Machine-learning estimates, not calculations

The complex formed by C replacing O and Cr at an interstitial site in m-HfO2 was studied in ML-predicted hybrid DFT (HSE06), where its pairing energy for C_O^-2 + Cr_i^+1 -> (C_O-Cr_i)^-1 (energy cost of separating the pair) equals 1.63 eV.
The complex formed by Li replacing Ga and Ni at an interstitial site in monoclinic Ga2O3 was studied in ML-estimated hybrid DFT (HSE06), where its pairing energy for Fermi level at the conduction band minimum (energy cost of separating the pair) equals 0.89 eV.